Estimated by a model fitted to DFT

formula	theory	remark	W<sub>sep</sub> [J/m2]
rhombohedral KHoS<sub>2</sub> (0001)/tetragonal SnF<sub>4</sub> (001) junction	ML-predicted r2SCAN+rVV10	-	0.3
rhombohedral BaTiF<sub>6</sub> (10-10)/tetragonal ZrO<sub>2</sub> (001) junction	ML-predicted r2SCAN+rVV10	-	1.16
hexagonal CaP (10-10)/orthorhombic HfGeTe<sub>4</sub> (010) junction	ML-predicted r2SCAN+rVV10	-	0.83
Rh (111)/SnO2-terminated BaSnO<sub>3</sub> (001) (cubic perovskite type)	ML-predicted r2SCAN+rVV10	this method failed a lab check: a work of adhesion's change between two substrates	1.98
rhombohedral ZnSnF<sub>6</sub> (01-12)/HfO<sub>2</sub> (011) (Pbca) junction	ML-predicted r2SCAN+rVV10	-	0.9
tetragonal Bi<sub>2</sub>O<sub>2</sub>Se (112)/orthorhombic Ca<sub>3</sub>SiO (110) junction	ML-predicted r2SCAN+rVV10	-	1.71
C2/m CuNbO3(021) on Fm-3m Li2Te(111)	ML-predicted r2SCAN+rVV10	-	0.75
Pm-3n Nb3Sn(100) on Fm-3m HoS(100)	ML-predicted r2SCAN+rVV10	-	2.08
rhombohedral Ca<sub>2</sub>Pt<sub>3</sub>O<sub>8</sub> (0001)/rhombohedral RbLaO<sub>2</sub> (0001) junction	ML-predicted r2SCAN+rVV10	-	0.95
tetragonal AgGaSe<sub>2</sub> (110)/trigonal ThCu<sub>2</sub>P<sub>2</sub> (0001) junction	ML-predicted r2SCAN+rVV10	-	0.55
monoclinic NdSe<sub>2</sub> (100)/orthorhombic BiInO<sub>3</sub> (110) junction	ML-predicted r2SCAN+rVV10	-	0.76
hexagonal Be (0001)/cubic InSb (100) junction	ML-predicted r2SCAN+rVV10	this method failed a lab check: work of separation	0.96
hexagonal K<sub>3</sub>P (0001)/orthorhombic BaTiO<sub>3</sub> (100) junction	ML-predicted r2SCAN+rVV10	-	0.85
hexagonal YbSi<sub>2</sub> (10-11)/cubic TiTc (100) junction	ML-predicted r2SCAN+rVV10	-	4.04
cubic Pd<sub>3</sub>Sn (110)/cubic Na (111) junction	ML-predicted r2SCAN+rVV10	-	1.81
Ba(110) on ZrO2(−111) (baddeleyite structure)	ML-predicted r2SCAN+rVV10	this method failed a lab check: a work of adhesion's change between two substrates	0.97
cubic Yb (100)/cubic LiF (100) junction	ML-predicted r2SCAN+rVV10	this method failed a lab check: work of separation	0.38
cubic Ti<sub>3</sub>AlC (111)/rhombohedral CaPtF<sub>6</sub> (01-12) junction	ML-predicted r2SCAN+rVV10	this method failed a lab check: work of separation	4.8
Ce (001)/Zr-terminated CaZrO<sub>3</sub> (010) (orthorhombic perovskite type)	ML-predicted r2SCAN+rVV10	this method failed a lab check: a work of adhesion's change between two substrates	1.73
tetragonal InGaSb<sub>2</sub> (100) [zincblende (110)]/cubic KMgH<sub>3</sub> (110) junction	ML-predicted r2SCAN+rVV10	-	0.62
hexagonal Mg (0001)/orthorhombic CoGe<sub>2</sub> (201) junction	ML-predicted r2SCAN+rVV10	-	1.86
orthorhombic Pt<sub>3</sub>Ge<sub>2</sub> (001)/tetragonal Cr<sub>5</sub>B<sub>3</sub> (112) junction	ML-predicted r2SCAN+rVV10	-	3.32
tetragonal BaSrTi<sub>2</sub>O<sub>6</sub> (110) [perovskite (100)]/cubic BaTe (100) junction	ML-predicted r2SCAN+rVV10	-	0.65
CuPd(110) on MgWO4(−111) (wolframite structure)	ML-predicted r2SCAN+rVV10	this method failed a lab check: a work of adhesion's change between two substrates	0.92
tetragonal MnGa (001)/tetragonal W<sub>2</sub>B (211) junction	ML-predicted r2SCAN+rVV10	-	4.64
orthorhombic Pd<sub>3</sub>B (001)/orthorhombic AlGaN<sub>2</sub> (100) [wurtzite (11-20)] junction	ML-predicted r2SCAN+rVV10	this method failed a lab check: work of separation	2.35
tetragonal Sn (100)/cubic Li<sub>2</sub>O (111) junction	ML-predicted r2SCAN+rVV10	this method failed a lab check: work of separation	0.42
P6/mmm AlB2(0001) on I4/mcm Hf2Si(101)	ML-predicted r2SCAN+rVV10	-	3.79
orthorhombic Pd<sub>3</sub>Te<sub>2</sub> (021)/tetragonal TaAs (103) junction	ML-predicted r2SCAN+rVV10	-	1.76
orthorhombic AuSn<sub>4</sub> (010)/cubic Rh (111) junction	ML-predicted r2SCAN+rVV10	-	2.98
Pt(111) on TiB(101) (FeB structure)	ML-predicted r2SCAN+rVV10	this method has passed no lab check, and failed one on pairs that react	4.55
cubic RuAl (111)/tetragonal RbAlF<sub>4</sub> (001) junction	ML-predicted r2SCAN+rVV10	this method failed a lab check: work of separation	0.28